Approximate values from a learned model for materials that may not exist (not first-principles results).

[an ML model of a learned potential] glassy Si₁₇As₃₆Te₁₂Se₃₅: mass density (ρ) = 3.9 g/cc
[an ML model of a learned potential] glassy Si₄Te₁₈S₇₈: mass density (ρ) = 2.8 g/cc
[an ML model of a learned potential] glassy Ge₁₈Te₈₂: mass density (ρ) = 5.4 g/cc
[an ML model of a learned potential] glassy Si₁₀As₄₆Se₄₄: mass density (ρ) = 3.9 g/cc
[an ML model of a learned potential] glassy Te₈₃S₁₇: mass density (ρ) = 5.5 g/cc
[an ML model of a learned potential] amorphous In13Ge8Si79: mass density (ρ) = 4.1 g/cc
[an ML model of a learned potential] glassy Al₁₄Ge₂₄As₁₁Te₁₇S₃₄: mass density (ρ) = 3.8 g/cc
[an ML model of a learned potential] amorphous Ta78Y22 oxynitride with 18% N: mass density (ρ) = 6.1 g/cc